Surrogate-model predictions

{"formula": "hexagonal Pd₂Ge(112̄1) on orthorhombic GeS(100)", "xc": "ML-predicted r2SCAN+rVV10", "remark": "this method failed a lab check: work of separation", "ideal work of separation [J/m²]": 0.86}
{"formula": "body-centered tetragonal In(110) on tetragonal CaMoO₄(101)", "xc": "ML-predicted r2SCAN+rVV10", "remark": "this method failed a lab check: work of separation", "ideal work of separation [J/m²]": 0.5}
{"formula": "Os(0001)/Al₂O₃(100) (β-gallia type)", "xc": "ML-predicted r2SCAN+rVV10", "remark": "this method failed a lab check: a work of adhesion's change between two substrates", "ideal work of separation [J/m²]": 0.72}
{"formula": "hexagonal ZnS(101̄0) [4H polytype] on orthorhombic Rb₂S₃(110)", "xc": "ML-predicted r2SCAN+rVV10", "ideal work of separation [J/m²]": 0.4}